formula	space group	case	theory	remark	result
magnesium nickel palladium antimonide (Mg$_2$Ni$_3$PdSb$_4$)	P$\bar{4}$m2, No. 115	-	ML-hybrid DFT (HSE06)	-	estimated band gap 0.0 eV
Zr$_3$Fe contact on β-Ga$_2$O$_3$($\bar{2}$01)	-	-	ML-r²SCAN with HSE06 band edges	this method failed a lab check	electron barrier -0.3 eV
scandium hafnium tungsten carbide (ScHfW$_3$C$_5$)	Pmn2$_1$, No. 31	(011) surface	an ML model of the study of adsorption in HSE06 (starting from r²SCAN's structures)	-	adsorption energy of OH by HSE06 -1.7 eV
junction between Zn$_{0.875}$Cd$_{0.125}$S$_{0.375}$Se$_{0.625}$ and ZnSe, (110) orientation, at the in-plane lattice constant of Ge	-	-	ML-HSE06+SOC	this method failed a lab check	electron barrier from the first layer into the second 0.1 eV
hafnium titanium oxide (HfTi$_3$O$_8$)	P$\bar{1}$, No. 2	-	ML-G0W0 with spin-orbit coupling	-	estimated band gap 4.1 eV
YCeO$_2$N	Pmmm, No. 47	(001) surface	ML-DFT (r2SCAN)	-	surface energy 1.1 J/m²
HfGeO4	I41/a	interstitial H	ML-hybrid DFT (HSE06)	further charges may be stable	transition level above valence band (0/-1) 4.7 eV
Hg in Co at 600 K	-	-	ML-DFT (r2SCAN)	-	free energy of segregation to grain boundaries -0.7 eV
P6/mmm YGa2(10-11) on I-42d CuInS2(110)	-	-	ML-r²SCAN+rVV10	this method failed a lab check	work of separation 1.4 J/m²
SrSi on c-BN(001)	-	-	ML-r²SCAN with HSE06 band edges	this method failed a lab check	electron barrier 2.8 eV
Ta$_3$N$_5$(011) with a Ni(111) overlayer	-	-	ML-r²SCAN+rVV10	this method failed a lab check	work of separation 2.1 J/m²
LaBAgSn$_2$	P2$_1$/m, No. 11	-	ML-DFT (r2SCAN)	-	plasma frequency 3.7 eV
Ac$_2$SeSF$_2$	P$\bar{3}$m1, No. 164	(0001) surface, from the bulk band edges	ML-DFT (r2SCAN)	-	ionization potential 5.3 eV
junction between CdS$_{0.0625}$Se$_{0.625}$Te$_{0.3125}$ and InAs, (001) orientation, at the in-plane lattice constant of InP	-	-	ML-HSE06+SOC	this method failed a lab check	electron barrier from the first layer into the second -0.3 eV
In0.1875Al0.8125As/Si0.875Sn0.125 on Ge(110)	-	-	ML-HSE06+SOC	this method failed a lab check	electron barrier from the first layer into the second -0.3 eV
amorphous Si$_{31}$P$_{34}$N$_{15}$H$_{20}$ (at.%, 2.119 g/cm3)	-	-	ML-r²SCAN+rVV10	a learned potential made the glass	formation energy -0.2 eV/atom
amorphous SiO$_2$–HfO$_2$ (91 mol% SiO$_2$, 9 mol% HfO$_2$)	-	-	ML-DFT (r2SCAN)	a learned potential made the glass	static dielectric constant 4.4
Pb2Ti3O8	I41/amd	-	ML-DFT (r2SCAN)	-	estimated band gap 2.0 eV
Be$_2$Tl$_6$ZnSi$_3$Te$_{12}$	I$\bar{4}$2m, No. 121	-	ML-r²SCAN+rVV10	-	shear modulus 14 GPa
BaB$_2$Se$_4$	Cc, No. 9	Ba-site Rb	ML-r²SCAN+rVV10 with HSE06 band edges	further charges may be stable	transition level above valence band (0/-1) 0.5 eV
TiSe$_2$ contact to 1L PtSe$_2$	-	-	ML-r²SCAN+rVV10 with HSE06 band edges	this method failed a lab check	electron barrier 1.2 eV
Zn$_4$In$_3$AlP$_4$Se$_4$	R3m, No. 160	carriers: both	ML-HSE06 with spin-orbit coupling where it matters	-	mean electron effective mass 0.15 electron masses
amorphous Tb0.6Ca0.4O1.3 on 4H-SiC	-	-	ML-r²SCAN with hybrid band edges	a learned potential made the glass; this method failed a lab check; 4f levels left out	electron barrier -0.4 eV
amorphous Ag41Se23S36	-	-	ML-DFT (r2SCAN)	a learned potential made the glass	static dielectric constant 18
ZrB$_{12}$ contact on InAlAs$_2$(001)	-	-	ML-r²SCAN with HSE06 band edges	this method failed a lab check	electron barrier 0.4 eV
dibarium trisilicate (Ba$_2$Si$_3$O$_8$)	P2$_1$, No. 4	at a temperature of 300 K	ML-DFT (r2SCAN)	-	isotopically pure lattice thermal conductivity 1.4 W/(m K)
Sr3MoCr2Y12	C2/m	(011) surface	ML-DFT (r2SCAN)	-	work function 2.8 eV
Se-doped Ir at 500 K	-	-	ML-DFT (r2SCAN)	-	free energy of segregation to grain boundaries -1.4 eV
cadmium metaborate (CdB$_2$O$_4$)	P2$_1$/c, No. 14	-	ML-r²SCAN+U	-	formation energy -2.4 eV per atom
chromium aluminum carbide (Cr$_3$AlC)	Pm$\bar{3}$m, No. 221	-	ML-DFT (r2SCAN)	-	estimated band gap 0.0 eV
ZnInGa2As3Te	Pc	temperature: 300	ML-r²SCAN+rVV10	-	mean lattice thermal conductivity with one isotope of each element at 300 K by the Boltzmann equation in r2SCAN 12 W/(m K)
CaAl2C2	P63/mmc	temperature: 300	ML-DFT (r2SCAN)	-	mean lattice thermal conductivity with one isotope of each element at 300 K by the Boltzmann equation in r2SCAN 25 W/(m K)